Machine-learning estimates, not calculations

## SiO2 in P3221, N migration by the vacancy mechanism, α-quartz, on O's site, paired with a vacancy of O, charge +3
ML-predicted r2SCAN meta-GGA results
migration barrier: 3.37 eV

## beta-Si3N4 in P63/m, Ga on N's site next to Sn on Si's site
ML-HSE06 hybrid DFT results
binding energy (positive if they attract) (Ga_N(-1) + Sn_Si(0) → Ga_N–Sn_Si(-1)): 0.99 eV

## 4H-SiC, diffusion of the $\mathrm{Zn_{Si}}$-$\mathrm{V_{Si}}$ complex, q=-3
surrogate HSE06 hybrid DFT results
migration barrier: 3.31 eV

## α-Al2O3 in R-3c, N on O's site next to Sn on Al's site
ML-HSE06 hybrid DFT results
binding energy (positive if they attract) (N_O(-1) + Sn_Al(+1) → N_O–Sn_Al(0)): 1.25 eV